Estimates from a network trained on simulations for known or invented materials

With ML-r²SCAN+rVV10 shifted to the HSE06 gap, we obtain for Sb2O2BrF (P4mm) a refractive index at 589 nm (along c) of 2.26. With ML-r²SCAN shifted to the HSE06 gap, we obtain for Ag1 Bi3 Ge1 Se8 Sn1 (#62) a refractive index at 589 nm (along c) of 4.91. With ML-r²SCAN+rVV10 shifted to the HSE06 gap, we obtain for Li1 Se3 Tl1 U1 (#63) a refractive index at 589 nm (along c) of 2.80. Calculations on Na2CuBr4 (C2/m) with ML-r²SCAN+U+rVV10 shifted to the HSE06 gap yield a refractive index at 589 nm (along c) of 1.93. With ML-r²SCAN+rVV10 shifted to the HSE06 gap, we obtain for Cu1 I1 Se3 (#53) a refractive index at 589 nm (along c) of 3.21. With ML-r²SCAN shifted to the HSE06 gap, we obtain for CuBTeS (I212121) a refractive index at 589 nm (along c) of 3.33. With ML-r²SCAN shifted to the HSE06 gap, we obtain for B2 Mg3 N4 (#174) a refractive index at 589 nm (along c) of 2.03. Calculations on BaAl6O11 (P63/mmc) with ML-r²SCAN+U shifted to the HSE06 gap yield a refractive index at 589 nm (along c) of 1.75. With ML-r²SCAN shifted to the HSE06 gap, we obtain for Ba3 Cd1 Cu6 La2 O13 (#8) a refractive index at 589 nm (along c) of 2.22. With ML-r²SCAN shifted to the HSE06 gap, we obtain for C2 Cd1 Cs2 O6 (#12) a refractive index at 589 nm (along c) of 1.61. Calculations on Cd2 O1 Pb1 Se4 (#160) with ML-r²SCAN+rVV10 shifted to the HSE06 gap yield a refractive index at 589 nm (along c) of 3.29. With ML-r²SCAN shifted to the HSE06 gap, we obtain for F4 Pd1 Sn1 (#36) a refractive index at 589 nm (along c) of 2.02.